- amorphous Be0.8Ti0.2O1.2 on InAlAs2: ML-r2SCAN with hybrid band edges (remark: a learned potential made the glass; this method failed a lab check) conduction band offset (barrier for electrons) 1.41 eV
- Tm₂O₃ deposited on SiGe: ML-r2SCAN with hybrid band edges (remark: a learned potential made the glass; this method failed a lab check; 4f levels left out) conduction band offset (barrier for electrons) 2.04 eV
- amorphous Sc1O1.09N0.27 on monolayer MoS2: ML-r2SCAN with hybrid band edges (remark: a learned potential made the glass; this method failed a lab check) conduction band offset (barrier for electrons) 2.48 eV
- amorphous Nb0.7P0.3O2.5 on monolayer WS2: ML-r2SCAN with hybrid band edges (remark: a learned potential made the glass; this method failed a lab check) conduction band offset (barrier for electrons) -0.09 eV
- amorphous Hf0.9Tm0.1S1.19N0.51 on Ga2AsP: ML-r2SCAN with hybrid band edges (remark: a learned potential made the glass; this method failed a lab check; 4f levels left out) conduction band offset (barrier for electrons) 0.65 eV
- GeO₂ deposited on InGaAs₂: ML-r2SCAN with hybrid band edges (remark: a learned potential made the glass; this method failed a lab check) conduction band offset (barrier for electrons) 1.72 eV
- Ho₂Si₂O₇ deposited on WS₂ monolayer: ML-r2SCAN with hybrid band edges (remark: a learned potential made the glass; this method failed a lab check; 4f levels left out) conduction band offset (barrier for electrons) 2.53 eV
- amorphous Zr0.8Si0.2O1.2 on monolayer WS2: ML-r2SCAN with hybrid band edges (remark: a learned potential made the glass; this method failed a lab check) conduction band offset (barrier for electrons) 1.75 eV
- La₀.₆Be₀.₄O₁.₃ deposited on WS₂ monolayer: ML-r2SCAN with hybrid band edges (remark: a learned potential made the glass; this method failed a lab check) conduction band offset (barrier for electrons) 3.50 eV
- amorphous Ca0.7Si0.3O1.3 on GaN: ML-r2SCAN with hybrid band edges (remark: a learned potential made the glass; this method failed a lab check) conduction band offset (barrier for electrons) 2.09 eV
- Er₀.₇Mg₀.₃O₁.₃₅ deposited on Si₃Ge: ML-r2SCAN with hybrid band edges (remark: a learned potential made the glass; this method failed a lab check; 4f levels left out) conduction band offset (barrier for electrons) 1.89 eV
- Ge₀.₆Hf₀.₄O₁.₇₁N₀.₁₉ deposited on 4H-SiC: ML-r2SCAN with hybrid band edges (remark: a learned potential made the glass; this method failed a lab check) conduction band offset (barrier for electrons) 0.35 eV
- Hf₀.₇Si₀.₃O₁.₇₁N₀.₁₉ deposited on GaN: ML-r2SCAN with hybrid band edges (remark: a learned potential made the glass; this method failed a lab check) conduction band offset (barrier for electrons) 2.22 eV
- Hf₂Eu₂O₇ deposited on InGaAs₂: ML-r2SCAN with hybrid band edges (remark: a learned potential made the glass; this method failed a lab check) conduction band offset (barrier for electrons) 2.77 eV
- Si₀.₉B₀.₁O₁.₉₅ deposited on Si₃Ge: ML-r2SCAN with hybrid band edges (remark: a learned potential made the glass; this method failed a lab check) conduction band offset (barrier for electrons) 3.51 eV
- Dy₀.₆Nd₀.₄O₁.₅ deposited on GaN: ML-r2SCAN with hybrid band edges (remark: a learned potential made the glass; this method failed a lab check; 4f levels left out) conduction band offset (barrier for electrons) 1.33 eV
- Nb₀.₇Si₀.₃O₂.₃₅ deposited on MoS₂ monolayer: ML-r2SCAN with hybrid band edges (remark: a learned potential made the glass; this method failed a lab check) conduction band offset (barrier for electrons) 0.55 eV
- Si₀.₈Al₀.₂N₁.₂₇ deposited on 4H-SiC: ML-r2SCAN with hybrid band edges (remark: a learned potential made the glass; this method failed a lab check) conduction band offset (barrier for electrons) 1.19 eV
- Sc₀.₉Al₀.₁O₁.₅ deposited on Si₃Ge: ML-r2SCAN with hybrid band edges (remark: a learned potential made the glass; this method failed a lab check) conduction band offset (barrier for electrons) 1.92 eV
- Sc₀.₉Mg₀.₁O₁.₄₅ deposited on InSb: ML-r2SCAN with hybrid band edges (remark: a learned potential made the glass; this method failed a lab check) conduction band offset (barrier for electrons) 3.24 eV
- amorphous In2O3 on monolayer WS2: ML-r2SCAN with hybrid band edges (remark: a learned potential made the glass; this method failed a lab check) conduction band offset (barrier for electrons) -1.35 eV
- Al₂Mg₂O₅ deposited on InP: ML-r2SCAN with hybrid band edges (remark: a learned potential made the glass; this method failed a lab check) conduction band offset (barrier for electrons) 2.51 eV
- Ga₂Sn₂O₇ deposited on 4H-SiC: ML-r2SCAN with hybrid band edges (remark: a learned potential made the glass; this method failed a lab check) conduction band offset (barrier for electrons) -1.77 eV
- Si₀.₉Zn₀.₁O₁.₉ deposited on Ge: ML-r2SCAN with hybrid band edges (remark: a learned potential made the glass; this method failed a lab check) conduction band offset (barrier for electrons) 3.92 eV
- DyLaO₃ deposited on SiGe: ML-r2SCAN with hybrid band edges (remark: a learned potential made the glass; this method failed a lab check; 4f levels left out) conduction band offset (barrier for electrons) 2.06 eV
- amorphous Lu2Zn2O5 on GaN: ML-r2SCAN with hybrid band edges (remark: a learned potential made the glass; this method failed a lab check) conduction band offset (barrier for electrons) 0.31 eV
- amorphous Si0.7Hf0.3O2 on InGaAs2: ML-r2SCAN with hybrid band edges (remark: a learned potential made the glass; this method failed a lab check) conduction band offset (barrier for electrons) 4.18 eV
- Al₀.₆Nb₀.₄O₁.₉ deposited on 4H-SiC: ML-r2SCAN with hybrid band edges (remark: a learned potential made the glass; this method failed a lab check) conduction band offset (barrier for electrons) 0.14 eV
- Hf₀.₇Ga₀.₃O₁.₈₅ deposited on WS₂ monolayer: ML-r2SCAN with hybrid band edges (remark: a learned potential made the glass; this method failed a lab check) conduction band offset (barrier for electrons) 1.49 eV
- amorphous Si0.8B0.2O1.63N0.18 on GaN: ML-r2SCAN with hybrid band edges (remark: a learned potential made the glass; this method failed a lab check) conduction band offset (barrier for electrons) 4.07 eV
- Ti₀.₇Nd₀.₃O₁.₈₅ deposited on GaN: ML-r2SCAN with hybrid band edges (remark: a learned potential made the glass; this method failed a lab check; 4f levels left out) conduction band offset (barrier for electrons) 0.92 eV
- amorphous Ca2Y2O5 on monolayer WS2: ML-r2SCAN with hybrid band edges (remark: a learned potential made the glass; this method failed a lab check) conduction band offset (barrier for electrons) 3.06 eV